Task: estimate the ML-DFT-r2SCAN result for monoclinic Sr₈NiGe₄Rh₃ (space group C2).
Answer: intraband plasma frequency 1.93 eV

Task: estimate the ML-DFT-r2SCAN result for orthorhombic Hf₂Mn₂IrPdRuAu (space group Amm2).
Answer: intraband plasma frequency 2.93 eV

Task: estimate the ML-DFT-r2SCAN result for hexagonal ScNbB₄ (space group P6/mmm).
Answer: Drude plasma frequency calculated with r2SCAN 4.62 eV

Q: What does ML-DFT-r2SCAN give for orthorhombic InPd₅Si₂ (space group Immm)?
A: The intraband plasma frequency is 4.65 eV.